All results below come from a machine-learned surrogate that estimates what the named method would give; none is a calculation or measurement. Some random noise has been added.

Entry for the Be–Bi complex (BeSi–BiSi) in Si: ML-estimated HSE06 binding energy (positive if they attract) (between neutral defects) = 2.1 eV.
With ML-estimated HSE06, the complex binding energy for neutral pair from neutral constituents (energy cost of separating the pair) for the (Mg_Ge + C_i) complex in Ge is about 2.1 eV.
Estimated pairing energy for neutral defects (positive = bound) for As on O's site next to interstitial Cr in anatase TiO2 (I41/amd) (ML-estimated HSE06): 2.5 eV.
Result for TaN-terminated TaN(10-11) (tungsten carbide structure) coated with Bi(0001), with 1/3 ML of magnesium at the boundary (remark: not checked against measurements), ML-estimated r²SCAN level, interfacial work of separation: 1.07 J/m^2.
The entry for one carbon atom in place of a host Si atom at the Si(001) face beneath a layer of Ti<sub>2</sub>Ga<sub>3</sub> (relaxed from COD 1522704) (remark: an idealized interface) records the ML-estimated r²SCAN energy of segregation (dopant at the optimal interface site minus dopant in the semiconductor) as about -0.99 eV.
Our ML-estimated HSE06 estimate of the binding energy (positive if they attract) (between neutral defects) for the C_{Ge}–Zn_{i} pair in zincblende SiGe (atomically ordered alloy) is 0.9 eV.
Our ML-estimated HSE06 estimate of the binding energy (positive if they attract) (between neutral defects) for the complex formed by a titanium interstitial and chromium on a lattice site in diamond-cubic germanium (Fd3̄m, no. 227) is 2.40 eV.
The cumulative binding energy for a vacancy whose nearest neighbours include two N and one Sb in α-germanium (remark: all defects neutral), according to ML-estimated HSE06, is about 5.38 eV.
Note that the ML-estimated HSE06 binding energy (positive if they attract) (between neutral defects) for O-site F neighboring O-site Bi (FO–BiO) in cuprite (Cu2O) is 0.79 eV.
The ML-estimated HSE06 result for the binding energy (positive if they attract) (between neutral defects) of the Mo$_\text{i}$–Zr$_\text{i}$ complex in Ge is 1.8 eV.
The ML-estimated HSE06 value of the cluster binding energy (isolated neutral vacancy and dopants minus the neutral cluster) for a single SbSe3V defect in Ge is 8.25 eV.
The ML-estimated r2SCAN+rVV10 data give the relaxed work of adhesion for the RuAl(110)/Sr-terminated SrHfO<sub>3</sub>(101) (orthorhombic perovskite structure) junction incorporating an amount of fluorine equivalent to 0.60 ML (remark: this method failed a lab check: a work of adhesion's change between two substrates) as about 1.5 J/m^2.
For a system consisting of a single bismuth atom replacing Si at the Si(110) face beneath a layer of TaNi<sub>2</sub>Ga (remark: an idealized interface), the ML-estimated r²SCAN dopant segregation energy (positive if the dopant prefers the semiconductor interior to every interface site) is about -1.1 eV.
